Estimated by a model fitted to DFT

Fm$\bar{3}$m Pt(111) on F$\bar{4}$3m BP(100); surrogate r2SCAN+rVV10 (remark: this method failed a lab check: work of separation); interface separation energy 4.4 J/m2
R-3m Ge4As2Te7(0001) on R-3 MgPSe3(0001); surrogate r2SCAN+rVV10; interface separation energy 0.2 J/m2
Pm$\bar{3}$m MgAg(111) on P$\bar{3}$m1 Co$_{2}$AlSi$_{2}$(0001); surrogate r2SCAN+rVV10; interface separation energy 2.2 J/m2
Pbam Ru$_{5}$Si$_{3}$(100) on I4/mmm TiAl$_{3}$(101); surrogate r2SCAN+rVV10; interface separation energy 5.3 J/m2